None of the values below was calculated or measured; each is a machine-learned estimate of what the named method would yield. Some random noise has been added.

The short answer is that the ML-estimated r2SCAN+rVV10 relaxed interfacial work of separation for lithium niobate-type LiNbO3(11-20) covered first with Cl at a dose of 4.9e14 cm^-2 and then with Au(111) (remark: this method failed a lab check: a work of adhesion's change between two substrates) is 0.7 J/m².
For a system consisting of a single Ti atom replacing Al next to Be substituting for Al in zinc-blende AlAs, the ML-estimated HSE06 pair binding energy (energy of the isolated neutral defects minus that of the neutral pair) is about 1.9 eV.
Entry for W at a site normally held by Ge adjacent to the C_Ge substitutional defect in Ge (Fd-3m): ML-estimated HSE06 neutral complex binding energy = about 1.1 eV.
The defect-defect binding energy obtained with ML-estimated HSE06 for a pair of adjacent defects in monolayer MoS2 comprising one B atom in place of a host Mo atom and an added Ta atom on top of the layer (remark: all defects neutral) is about 4.3 eV.
For the Ag interstitial immediately neighbouring Bi substituting for O in ZrO2, the pair dissociation energy (energy needed to split the neutral pair into isolated neutral defects) at the ML-estimated HSE06 level of theory is about 3.1 eV.
What does ML-estimated r2SCAN give for the film-substrate work of separation (including relaxation, with the impurity remaining on the surface where it is more stable) of a film of Au(111) on NbC(110) (rock salt structure) with Cl at an areal density of 11.1 nm^-2 at the interface (remark: not checked against measurements)? 0.64 J/m2.
Method: ML-estimated r2SCAN; property: segregation energy (minimum dopant energy over interface sites minus its energy within the semiconductor); structure: P on the Si sublattice at the Si(110) face beneath a layer of TiIr (remark: an idealized interface); value: -0.5 eV.
Turning to the Zn_Sr substitutional defect and one Sb atom in place of a host Ti atom in adjacent positions in the SrTiO3 (I4/mcm) lattice, the ML-estimated HSE06 pair binding energy (neutral charge states, negative if unbound) amounts to 0.58 eV.
According to ML-estimated r2SCAN, the segregation energy (dopant energy at the best interface site minus that inside the semiconductor) for a substitutional Zn atom at an interface site in the amorphous Ta0.8B0.2O2.3/Si3Ge(001) stack (remark: an idealized interface; a learned potential made the glass) equals -0.2 eV.
At the ML-estimated r2SCAN level, the dopant segregation energy for a single Be atom replacing Si located at the Si(001)/PtSn2 boundary (remark: an idealized interface) is -2.38 eV.
For reference, the ML-estimated r2SCAN work of separation for a layer of Co(0001) on a substrate of rock salt-type TiN(110) with S at 6.3 atoms per nm² sandwiched between them (remark: not checked against measurements) is 1.66 J/m².
Note on Pd(111) on baddeleyite-type HfO2(111) with a sheet density of 7.2e14 B atoms per cm² trapped beneath the film (remark: not checked against measurements): work of separation with ML-estimated r2SCAN is about 0.64 J/m2.
We report the ML-estimated r2SCAN interface segregation energy (referenced to the dopant inside the semiconductor, negative if the best interface site attracts it) for a single Nb interstitial sitting between the Ba film and the Si(001) surface (remark: an idealized interface) as -0.69 eV.
